1. Cu₂CdSiSe₄ (space group P-42m, No. 111), (001) facet: ML-r²SCAN+rVV10 IP 4.9 eV